Estimates, from a fitted model

# ML-estimated fundamental gap [eV]; ML-estimated hardness H [GPa]; ML-estimated bulk modulus [GPa]; ML-estimated Debye temperature θ_D [K]; ML-estimated rigidity [GPa]
Sr3BiP1.83Sb1.17O12 | 3.49, 4.59, 90, 379, 41.7
GeHfSe3 | 1.12, 1.81, 33, 195, 19.9
Mg0.6Zn0.4MoO4 | 4.18, 6.0, 80, 385, 32.4
Ho2Co2PdS7 | 0.79, 3.68, 80, 303, 35.3
EuNO4 | 3.25, 3.09, 67, 319, 27.4
BaMnC3N3 | 2.74, 3.23, 39, 264, 18.3
Sb0.79Bi1.081Cr0.069S3.06 | 1.14, 1.09, 34, 198, 18.4
NNbO7Se2 | 3.39, 3.48, 32, 303, 25.9
CaRu2O6 | 0.39, 5.1, 100, 383, 42.9
SnTe0.96Se0.04 (Fm-3m) | 0.22, 0.54, 39, 202, 22.2
NH4PtI3 | 1.28, 1.28, 15, 143, 7.5
Cs3Sb0.3Bi1.7Cl9 | 2.99, 0.67, 14, 143, 7.5
RuPb2O4 | 0.92, 3.40, 71, 239, 28.7
Sn0.63Ge0.37S | 1.30, 0.94, 39, 234, 20.8
Tl0.62Cs0.38Br | 3.35, 0.220, 14, 111, 6.9
ZnAg2Se2 (Ibam) | 1.17, 0.75, 57, 181, 17.3